Machine-learning estimates, not calculations

| Compound | Symmetry | System | Method | Remark | Result |
|---|---|---|---|---|---|
| β-Ga2O3 | - | C on O's site next to Cd on Ga's site | ML-predicted HSE06 | - | Fermi-level-dependent binding energy at mid-gap 2.03 eV |
| AlAs | F-43m | 0 state of vacancy-mediated C_As (V_As partner), zinc-blende | estimated r2SCAN | - | migration barrier 2.59 eV |
| wurtzite GaN | - | K at a Ga site next to La substituting for Ga | surrogate HSE06 | shallow levels aren't counted | CBM-referenced depth of ε(-1/-2) 1.74 eV |
| Si | Fd-3m | vacancy-mediated Au diffusion, diamond-cubic, on Si's site, paired with a vacancy of Si, charge +1 | ML-r2SCAN | - | activation energy for migration 1.13 eV |
| zinc-blende GaSb | - | As_Sb-O_Sb complex | ML-estimated HSE06 | - | stabilization energy of the pair in As_Sb(0) + O_Sb(+1) → As_Sb–O_Sb(+1) 0.1 eV |
| 4H-SiC | - | B on C's site next to interstitial F | ML-estimated HSE06 | shallow levels aren't counted | +1/0 ionization level above the VBM 0.87 eV |
| zinc-blende GaP | - | interstitial Mo atom, q = +4 | surrogate HSE06 | - | activation energy for migration 1.92 eV |
| CuAu-I ordered InGaAs2 | P-4m2 | 1NN complex of Cl at a site normally held by As with a single F atom replacing As, an ordered alloy | ML-estimated HSE06 | - | pair binding energy for a Fermi level at the conduction band's bottom 0.75 eV |
| bulk hexagonal BN | - | C on N's site next to Ga on B's site | estimated HSE06 | - | binding energy at E_F = mid-gap 0.2 eV |
| HfO2 | Pca21 | -3 state of vacancy-assisted As on Hf sites (with V_Hf), polar orthorhombic | surrogate r2SCAN | - | migration energy 2.89 eV |
| alpha-quartz SiO2 | - | Sc substituting for Si in the first coordination shell of the C_O substitutional defect | ML-predicted HSE06 | shallow levels aren't counted | 0/-1 level, VBM-referenced 4.32 eV |
| hafnon, HfSiO4 | - | interstitial carbon beside a Ge_Si substitution | ML-estimated HSE06 | - | neutral binding energy 0.36 eV |
| zinc-blende CdTe | - | La on interstitial sites in charge state +3 | estimated r2SCAN | - | rate-limiting migration barrier 1.08 eV |
| Si2N2O | Cmc21 | Hf substituting for Si next to Nb at a Si site | surrogate HSE06 | - | neutral-state association energy 0.31 eV |
| rock-salt MgO | - | Hf_Mg-Cu_i complex | ML-estimated HSE06 | shallow levels aren't counted | (0/-1) level measured from the valence band maximum 6.26 eV |
| hexagonal La2O3 | P-3m1 | Nb on La's site next to interstitial Cu | ML-HSE06 | - | complex binding energy, Nb_La(0) + Cu_i(-1) → Nb_La–Cu_i(-1) 0.88 eV |
| HfZrO4 | Pc | Mg_Hf substitutional defect next to the H_i defect, an ordered alloy | estimated HSE06 | shallow levels aren't counted | transition level above valence band (+2/+1) 0.51 eV |
| zircon, ZrSiO4 | - | interstitial K beside W replacing a Zr atom | ML-predicted HSE06 | shallow levels aren't counted | +2/+1 level, VBM-referenced 3.52 eV |
| zinc-blende GaAs | - | As on Ga's site next to Hf on Ga's site | ML-HSE06 | - | binding energy (positive if they attract) (As_Ga(+2) + Hf_Ga(+1) → As_Ga–Hf_Ga(+3)) -0.55 eV |
| anatase TiO2 | - | calcium in place of one titanium atom next to nickel at a titanium site | surrogate HSE06 | shallow levels aren't counted | -3/-4 level relative to the VBM 1.84 eV |
| α-quartz GeO2 | - | complex of an Al_Ge substitution and a Sb_Ge substitution | ML-predicted HSE06 | shallow levels aren't counted | location of ε(0/-1) above the valence band edge 5.42 eV |
| wurtzite AlN | - | C_N-Fe_Al pair | ML-estimated HSE06 | shallow levels aren't counted | transition level for 0/-1 relative to the VBM 2.21 eV |
| diamond | - | nearest-neighbor pair of an extra, interstitial Li atom and Sc on the C site | surrogate HSE06 | - | reaction energy gain for Sc_C(0) + Li_i(+1) → Sc_C–Li_i(+1) 1.92 eV |
| germanium | - | O_Ge-N_i complex | ML-HSE06 | - | binding energy (positive if they attract) (Fermi level at the valence band's top) 1.54 eV |